Estimated by a model fitted to DFT

| Compound | Theory | Work of separation [J/m²] |
|---|---|---|
| orthorhombic InBr(010)/anti-Ruddlesden–Popper Ca4Bi2O(001) | ML-predicted r²SCAN+rVV10 | 0.6 |
| AlB2-type ThNi2(0001)/pyrochlore Bi2Ir2O7(111) | ML-predicted r²SCAN+rVV10 | 4.6 |
| trigonal MgBe2N2(0001)/antifluorite Be2C(111) | ML-predicted r²SCAN+rVV10 | 3.7 |
| C15 MgCu2(111)/A15 Nb3Au(111) | ML-predicted r²SCAN+rVV10 | 3.6 |